ML-HSEsol gives Mg2HF3 (Amm2) a predicted energy gap of 7.2 eV.
ML-HSE06 gives Ca2TaVFe2Cu2O12 (C2/m) a predicted energy gap of 2.9 eV.
ML-HSE06 gives C18H8B2N4S4 (P-1) a predicted energy gap of 1.2 eV.
ML-HSE06 predicts that Hg3Ti2O7 (Cmc21) has a predicted energy gap of 2.3 eV.
ML-evGW0 gives MgYON (Pna21) a predicted energy gap of 4.0 eV.
ML-HSE06 predicts that PtAu2Bi4 (Cmmm) has a predicted energy gap of 0.0 eV.
ML-HSE06 predicts that Ca2YNbO6 (Pc) has a predicted energy gap of 5.3 eV.
ML-HSE06 gives La4Se3 (C2/m) a predicted energy gap of 0.0 eV.
ML-HSE06 predicts that RbGdP4O12 (P21/c) has a predicted energy gap of 7.5 eV.
ML-DD-r²SCANH with spin-orbit coupling predicts that TlGdO2 (Pmmn) has a predicted energy gap of 1.6 eV.
ML-HSE06 gives CsK2Y2ScTe6 (P-1) a predicted energy gap of 1.9 eV.
ML-HSE06 gives RhSc6S4 (Cmcm) a predicted energy gap of 0.0 eV.
ML-HSE06 gives SrMg7Mn5Ti3O22 (P1) a predicted energy gap of 2.1 eV.
ML-G0W0 with spin-orbit coupling gives In3YN4 (I41md) a predicted energy gap of 1.0 eV.
ML-HSE06 predicts that K2AgSbSe4 (I-4) has a predicted energy gap of 1.5 eV.
ML-HSE06 gives Ac2IO6 (P21/c) a predicted energy gap of 1.5 eV.